These calculated values have been blurred a little, so none is exact

{"compound": "c-In2O3", "system": "nearest-neighbour pair of Hf substituting for In and C substituting for O", "method": "approximate HSE06", "binding energy associated with C_O(+2) + Hf_In(+1) + 3 e⁻ → C_O–Hf_In(0) [eV]": -0.59}
{"compound": "Si-I", "system": "N_Si-Se_Si complex", "method": "approximate HSE06", "binding energy in the neutral charge state [eV]": 2.5}
{"compound": "Hf0.5Zr0.5O2 in hafnia's polar orthorhombic form, with Hf and Zr in alternate (001) planes", "system": "O vacancy paired with the O vacancy", "method": "approximate HSE06", "binding energy with the Fermi level at the host's own trapped hole's level [eV]": -0.18}
{"compound": "monoclinic ZrO2", "system": "Ti on the Zr sublattice and a single F interstitial on neighbouring sites", "method": "approximate HSE06", "remark": "Ti_Zr–F_i(+1) can rearrange into a lower defect; Ti_Zr–F_i(+1) is lower with its parts further apart; the host may rearrange around Ti_Zr–F_i(+1); a lower state of Ti_Zr–F_i(+1) may be missing; Ti_Zr–F_i can rearrange into a lower defect; F_i(+1) can rearrange into a lower defect; F_i can rearrange into a lower defect", "energy released by the reaction Ti_Zr(0) + F_i(+1) → Ti_Zr–F_i(+1) [eV]": 0.34}
{"compound": "monoclinic HfO2", "space_group": "P21/c", "system": "Ta_Hf substitution beside S substituting for O", "method": "approximate HSE06", "remark": "the host may rearrange around S_O–Ta_Hf(+7); S_O–Ta_Hf(+7) may not be converged; S_O–Ta_Hf(+5) may not be converged; the host may rearrange around S_O–Ta_Hf(+5); a level of S_O–Ta_Hf may be missing", "ε(+7/+5) − E_V [eV]": 0.93}
{"compound": "BN", "space_group": "F-43m", "system": "missing B atom", "method": "approximate HSE06", "depth of the -1/-2 level below the CBM [eV]": 2.9}
{"compound": "3C-SiC", "system": "V_Si-V_Si complex", "method": "approximate HSE06", "remark": "v_Si–v_Si(0) can rearrange into a lower defect; v_Si–v_Si(-2) can rearrange into a lower defect", "0/-2 charge-state transition energy above the VBM [eV]": 2}
{"compound": "β-Ga2O3", "space_group": "C2/m", "system": "In on Ga's site next to a vacancy of Ga", "method": "approximate HSE06", "remark": "In_Ga–v_Ga(+1) can rearrange into a lower defect; In_Ga–v_Ga can rearrange into a lower defect; the host may rearrange around In_Ga–v_Ga(+1)", "ε(+1/0) referenced to the valence band edge [eV]": 0.65}
{"compound": "Al2O3", "space_group": "R-3c", "system": "migration of interstitial ruthenium, corundum, charge +2", "method": "approximate r2SCAN", "remark": "At the highest saddle the closed shell isn't the lowest electronic state", "energy barrier for diffusion (excluding formation) (along [0 0 1]) [eV]": 5.05}
{"compound": "2H-MoS2", "space_group": "P63/mmc", "system": "vacant Mo site with a single Nb atom replacing Mo as its nearest neighbour", "method": "approximate HSE06", "ε(-1/-2) above the valence band maximum [eV]": 0.7}
{"compound": "germanium", "system": "Sn on the Ge sublattice with the H_i defect as its nearest neighbour", "method": "approximate HSE06", "binding energy for all-neutral constituents [eV]": -0.32}
{"compound": "β-Si3N4", "system": "interstitial H beside substitutional C on the N sublattice", "method": "approximate HSE06", "binding energy for E_F pinned at the valence band's top [eV]": -0.49}
{"compound": "InGaZnO4", "space_group": "P2/m", "system": "single H interstitial and a vacancy left by a missing Zn atom side by side, an ordered alloy", "method": "approximate HSE06", "remark": "the host may rearrange around v_Zn–H_i(+2); a lower state of v_Zn–H_i(+2) may be missing; the host may rearrange around v_Zn–H_i(+1)", "+2/+1 thermodynamic level below the CBM [eV]": 2.51}
{"compound": "C", "space_group": "Fd-3m", "system": "S in place of one C atom beside substitutional P on the C sublattice", "method": "approximate HSE06", "reaction energy gain for P_C(+1) + S_C(0) → P_C–S_C(+1) [eV]": 0.15}
{"compound": "2H-AlN", "system": "S on N's site next to interstitial N", "method": "approximate HSE06", "binding energy associated with S_N(+1) + N_i(0) → S_N–N_i(+1) [eV]": -0.42}
{"compound": "hexagonal GaN", "system": "Sc substituting for Ga in the first coordination shell of C on the Ga sublattice", "method": "approximate HSE06", "+1/0 level relative to the VBM [eV]": 3.49}